ML estimates for possibly hypothetical materials.

When Sr$_2$BeCoC$_2$ in P3m1 is calculated with ML-DFT (r2SCAN), the interband part of Im ε(ω) at a photon energy of 1.25 eV is 10.0.

We ran ML-DFT (r2SCAN) on Cr$_2$Te$_9$Pd in P3m1 and found that its interband part of Im ε(ω) at a photon energy of 1.25 eV is 36.7.

When LaCu2Al3 in Cmcm is calculated with ML-DFT (r2SCAN), the interband part of Im ε(ω) at a photon energy of 1.25 eV is 38.5.

When Sr6RhMg in Amm2 is calculated with ML-DFT (r2SCAN), the interband part of Im ε(ω) at a photon energy of 1.25 eV is 17.1.

We ran ML-DFT (r2SCAN) on NiIrAg$_6$ in I4/mmm and found that its interband part of Im ε(ω) at a photon energy of 1.25 eV is 31.6.

We ran ML-DFT (r2SCAN) on Ni9Ge2Te in P4/mmm and found that its interband part of Im ε(ω) at a photon energy of 1.25 eV is 58.6.

When La$_2$Rh$_3$ZnSn$_4$ in P$\bar{4}$m2 is calculated with ML-DFT (r2SCAN), the interband part of Im ε(ω) at a photon energy of 1.25 eV is 19.2.

When SrCo$_4$In$_8$ in I4/mmm is calculated with ML-DFT (r2SCAN), the interband part of Im ε(ω) at a photon energy of 1.25 eV is 29.6.

When LaRu2RhP in I4mm is calculated with ML-DFT (r2SCAN), the interband part of Im ε(ω) at a photon energy of 1.25 eV is 29.0.

We ran ML-DFT (r2SCAN) on Ca$_2$MgCu$_3$Ge$_4$ in P$\bar{4}$m2 and found that its interband part of Im ε(ω) at a photon energy of 1.25 eV is 18.0.

When HfZr$_2$Sc$_9$Fe$_{24}$ in P4/mmm is calculated with ML-DFT (r2SCAN), the interband part of Im ε(ω) at a photon energy of 1.25 eV is 31.6.

When Hg$_3$Se$_2$ in R$\bar{3}$m is calculated with ML-DFT (r2SCAN), the interband part of Im ε(ω) at a photon energy of 1.25 eV is 3.95.

We ran ML-DFT (r2SCAN) on Ba$_2$GaIn$_5$ in Cmcm and found that its interband part of Im ε(ω) at a photon energy of 1.25 eV is 31.8.

We ran ML-DFT (r2SCAN) on CoRu$_7$Rh$_{10}$ in I4/mmm and found that its interband part of Im ε(ω) at a photon energy of 1.25 eV is 76.

We ran ML-DFT (r2SCAN) on La$_2$Y$_2$TiNbPd$_{18}$ in P4/mmm and found that its interband part of Im ε(ω) at a photon energy of 1.25 eV is 17.3.

We ran ML-DFT (r2SCAN) on Mg$_5$Nb$_3$Ge$_3$N$_4$ in P4$_2$/mmc and found that its interband part of Im ε(ω) at a photon energy of 1.25 eV is 16.5.

We ran ML-DFT (r2SCAN) on GeRh2S4 in Fd-3m and found that its interband part of Im ε(ω) at a photon energy of 1.25 eV is 9.4.

When La3Se4 in I-43d is calculated with ML-DFT (r2SCAN), the interband part of Im ε(ω) at a photon energy of 1.25 eV is 3.37.

We ran ML-DFT (r2SCAN) on La5TiRh6 in Cmmm and found that its interband part of Im ε(ω) at a photon energy of 1.25 eV is 28.4.

When Ca$_2$AlCu$_2$Si$_2$Pd$_3$ in Cmmm is calculated with ML-DFT (r2SCAN), the interband part of Im ε(ω) at a photon energy of 1.25 eV is 21.2.

When Pd$_3$CuAu$_3$ in P6$_3$/m is calculated with ML-DFT (r2SCAN), the interband part of Im ε(ω) at a photon energy of 1.25 eV is 28.8.

When Y$_2$AgRh$_3$ in F$\bar{4}$3m is calculated with ML-DFT (r2SCAN), the interband part of Im ε(ω) at a photon energy of 1.25 eV is 36.1.

We ran ML-DFT (r2SCAN) on Au$_2$Pd$_2$Zn in Immm and found that its interband part of Im ε(ω) at a photon energy of 1.25 eV is 18.0.

We ran ML-DFT (r2SCAN) on LaNiInSb$_2$ in P4/nmm and found that its interband part of Im ε(ω) at a photon energy of 1.25 eV is 26.5.